Estimates, from a fitted model

Columns: ML-estimated volume per atom [Å³/atom]; ML-estimated melting temperature [kelvin]; ML-estimated thermal conductivity [W/(m K)]
IO10P3Sr3 15.52 1500 1.5
In2KSbSe6 (P21) 29.3 880 0.57
As3K2Na3Sn 28.0 980 1.1
B3O9Sr3Tm (P63cm) 12.69 1800 1.8
AgC2F8Ga 14.69 400 0.8
Pt2H5C3N2F9 11.99 400 1.3
TiFeP3H2O12 11.71 1000 3.0
H14PbN2Br4O4 12.80 490 0.79
SrAlBO4 13.39 1800 2.9
Ca7Cl26Sr6 27.5 1000 1.5
As2B8H24Mn3S8 (P-1) 12.48 580 1.8
Ge3Sc5 (P63/mcm) 20.0 2300 3.4
Cl3La9Sb16 29.3 1500 7.9
Ba2Sb2Sn 36.5 1300 0.9
Mn2NbO4 11.74 1800 3.2
AsF6GaSe6 20.9 540 0.9